crystal	space group	system	functional	remark	result
SnNd2Te3	Immm	-	ML-r2SCAN+rVV10	4f levels left out	predicted band gap with spin-orbit coupling 0.01 eV
Mg2(SO4)S	Imma	-	ML-r2SCAN+rVV10	-	distance to the next conduction band 0.57 eV
orthorhombic CsGd3Li2O9Y2	Pmc21, No. 26	for T = 300 K	ML-r2SCAN	-	lattice thermal conductivity (c) 1.82 W/(m K)
tetragonal Gd2Ge2Sc	P4/mbm, No. 127	-	ML-r2SCAN	-	largest atomic moment 7.3 μB
TiGe2(010)/hexagonal Si3N4(10-10) stack	-	-	ML-r2SCAN+rVV10 with HSE06 band edges	this method failed a lab check	hole barrier 2.18 eV
Ag2Cu3P4O12F4	P21/c	-	ML-r2SCAN	-	widest phonon gap 178 cm-1
cubic PtV3	Fm-3m, No. 225	-	ML-r2SCAN	-	interband ε2 (3 eV) 22.1
cubic Co5Cr3Ir30La2	F-43m, No. 216	-	ML-r2SCAN	-	unscreened plasma energy of free electrons 2.89 eV
orthorhombic Bi2O7Sr2	Imma, No. 74	Si dopant on a Sr site (Si_Sr)	ML-DD-RSH-CAM	further charges may be stable	transition level below conduction band (+1/0) 0.24 eV
Sb(0001) on Si-ended Mo5Si3(110) (W5Si3 structure)	-	-	ML-r2SCAN+rVV10	-	spacing 1.98 Å
CsHoGeS4	P212121	at 300 K	ML-r2SCAN+rVV10	-	lattice thermal diffusivity 0.74 mm²/s
GaSb(110)/Cs2O(0001) stack	-	-	ML-r2SCAN+rVV10 with HSE06 band edges	-	conduction offset (film less substrate) -1.56 eV
trigonal Fe3PtS6Tl2	P-3m1, No. 164	-	ML-r2SCAN + spin-orbit coupling	-	conduction spin splitting coefficient α 0.0000 eV Å
Nd2Mn15Be26Al3Ga6	Imm2	-	ML-r2SCAN	-	volume 11.4 Å³/atom
tetragonal AuCu2SnTe4	I-42m, No. 121	-	ML-r2SCAN+rVV10	-	resistivity times mean free path along worst axis 31.0 ×10⁻¹⁶ Ω m²
tetragonal Ge3TaTi4	I4/mcm, No. 140	-	ML-r2SCAN	-	highest plasma frequency 2.98 eV
cubic Ac2O7Sn2	Fd-3m, No. 227	-	ML-r2SCAN and HSE06	-	ionic permittivity 11.3
monoclinic Hf2N6Nb3Ti	C2/m, No. 12	-	ML-r2SCAN	-	absorption of a small sphere in water (700 to 1350 nm) 2.06 μm²/μm³
cubic B5Lu3O12	Ia-3d, No. 230	-	ML-r2SCAN	-	vibrational free energy (100 K) 104.1 meV/atom
Li2TaF6	P-31m	-	ML-r2SCAN	-	gap slope with pressure -7 meV/GPa
monoclinic C2Mn2Sc	C2/c, No. 15	-	ML-r2SCAN	-	unscreened plasma energy of free electrons 2.43 eV
TiO(ClO3)2	Cmc21	-	ML-r2SCAN+rVV10 and r2SCAN	-	mean longitudinal polar phonon 74.1 meV
La4SiSbS2	P2/m	-	ML-r2SCAN+rVV10	-	resistivity times mean free path along worst axis 32.9 ×10⁻¹⁶ Ω m²
tetragonal Ge4PdPt3Sr2	P-4m2, No. 115	-	ML-r2SCAN	-	reflectance (650 nm) 66.8 %
La12Hf4N12F5	Cccm	-	ML-r2SCAN	-	daylight through a 10 nm film 69.1 %
triclinic Br3CO4WY6	P1, No. 1	-	ML-r2SCAN	-	elastic constant (C12) 43 GPa
Sr2AuAs2	C2/m	-	ML-r2SCAN+rVV10	-	reflectance (450 nm) 40.7 %
orthorhombic Cl3InU	Pnma, No. 62	-	ML-r2SCAN	-	r2SCAN gap without the coupling 0.85 eV
cubic AlMgNiTi	F-43m, No. 216	-	ML-r2SCAN	-	colour CIELAB (L*) 73.9
monoclinic LaO25Rb3Ti11	Cm, No. 8	-	ML-r2SCAN	-	distance to the next conduction band 0.05 eV
orthorhombic BiGaMg14	Amm2, No. 38	-	ML-r2SCAN	-	cohesive energy 1.82 eV/atom
SrTlAsO	P63mc	at 300 K	ML-r2SCAN	-	tunnelling percent of conductivity 2.7